Estimates from a network trained on simulations for possibly hypothetical materials (not calculations).

We ran ML-r2SCAN+rVV10 on AlO in Fmm2 and found that its cohesion energy calculated with SO coupling is 5.84 eV/atom.

We ran ML-r2SCAN on HgPb2F5 in Cmc21 and found that its cohesion energy calculated with SO coupling is 3.11 eV/atom.

We ran ML-r2SCAN on In8Ti2Bi intermetallic in C2/m, monoclinic and found that its cohesion energy calculated with SO coupling is 2.75 eV/atom.

When VPd15Sb4 in P4/mmm is calculated with ML-r2SCAN, the cohesion energy calculated with SO coupling is 4.18 eV/atom.

When Y2PdPt intermetallic in Fm-3m, cubic is calculated with ML-r2SCAN, the cohesion energy calculated with SO coupling is 5.46 eV/atom.

We ran ML-r2SCAN on HfAg4B2Rh12 in Cmcm, orthorhombic and found that its cohesion energy calculated with SO coupling is 5.09 eV/atom.

When V2CoNi intermetallic in P4/mmm, tetragonal is calculated with ML-r2SCAN, the cohesion energy calculated with SO coupling is 4.74 eV/atom.

When Pd2ZrSn intermetallic in P63/mmc, hexagonal is calculated with ML-r2SCAN, the cohesion energy calculated with SO coupling is 4.97 eV/atom.

We ran ML-r2SCAN+rVV10 on the strontium nickel antimonide Sr3Ni2Sb4 in C2/m, monoclinic and found that its cohesion energy calculated with SO coupling is 3.71 eV/atom.

When La2Au6Ru intermetallic in P-3m1, trigonal is calculated with ML-r2SCAN, the cohesion energy calculated with SO coupling is 4.48 eV/atom.

We ran ML-r2SCAN on Pt6Pd9Sn4Sc6Sr5 in P4/mmm, tetragonal and found that its cohesion energy calculated with SO coupling is 4.70 eV/atom.

When the yttrium nickel germanide YNi6Ge6 in P6/mmm, hexagonal is calculated with ML-r2SCAN, the cohesion energy calculated with SO coupling is 4.51 eV/atom.

We ran ML-r2SCAN+rVV10 on Cs4AcLa4SbSe9 in P1 and found that its cohesion energy calculated with SO coupling is 4.57 eV/atom.

We ran ML-r2SCAN on Pd8AgCu2 in P63/mmc and found that its cohesion energy calculated with SO coupling is 4.02 eV/atom.

We ran ML-r2SCAN on Mg3In6Ga2 intermetallic in C222, orthorhombic and found that its cohesion energy calculated with SO coupling is 2.26 eV/atom.

When the nickel tin telluride NiSnTe in P21/c, monoclinic is calculated with ML-r2SCAN, the cohesion energy calculated with SO coupling is 3.40 eV/atom.

When the potassium magnesium mercury fluoride K3Mg2HgF9 in P-6m2, hexagonal is calculated with ML-r2SCAN, the cohesion energy calculated with SO coupling is 4.05 eV/atom.

When YScW2C3 in Cm is calculated with ML-r2SCAN, the cohesion energy calculated with SO coupling is 7.00 eV/atom.

We ran ML-r2SCAN on the rhodium phosphide Rh5P6 in Pca21, orthorhombic and found that its cohesion energy calculated with SO coupling is 4.99 eV/atom.

We ran ML-r2SCAN on Mg16CuAl12 intermetallic in Cm, monoclinic and found that its cohesion energy calculated with SO coupling is 2.58 eV/atom.

When Pd5Cu4Tc4 in I4/m is calculated with ML-r2SCAN, the cohesion energy calculated with SO coupling is 4.68 eV/atom.

When CaLu3CO3 in Pm-3m is calculated with ML-r2SCAN, the cohesion energy calculated with SO coupling is 6.37 eV/atom.

We ran ML-r2SCAN on the hafnium selenide Hf2Se in R-3m, rhombohedral and found that its cohesion energy calculated with SO coupling is 5.64 eV/atom.

When Y3Cu6Si4Pt10 in P4/mmm, tetragonal is calculated with ML-r2SCAN, the cohesion energy calculated with SO coupling is 5.39 eV/atom.

When Mg3RhPt2In3 intermetallic in P-62m, hexagonal is calculated with ML-r2SCAN, the cohesion energy calculated with SO coupling is 3.62 eV/atom.

When the zinc indium aluminum sulfide ZnInAlS4 in R3m, rhombohedral is calculated with ML-r2SCAN+rVV10, the cohesion energy calculated with SO coupling is 3.80 eV/atom.

We ran ML-r2SCAN on MnCuGeCr in F-43m and found that its cohesion energy calculated with SO coupling is 3.58 eV/atom.

When W2CrZn2 intermetallic in P4/mbm, tetragonal is calculated with ML-r2SCAN, the cohesion energy calculated with SO coupling is 4.08 eV/atom.

We ran ML-r2SCAN on Ba2TiAgGe2 in C2 and found that its cohesion energy calculated with SO coupling is 3.71 eV/atom.

When K9Sc3H12Ir2 in P-1, triclinic is calculated with ML-r2SCAN, the cohesion energy calculated with SO coupling is 2.68 eV/atom.

When Ba4Sr2Er3Te3 in P-6m2 is calculated with ML-r2SCAN+rVV10, the cohesion energy calculated with SO coupling is 3.64 eV/atom.

We ran ML-r2SCAN on La5Ge2As in C2/m, monoclinic and found that its cohesion energy calculated with SO coupling is 4.66 eV/atom.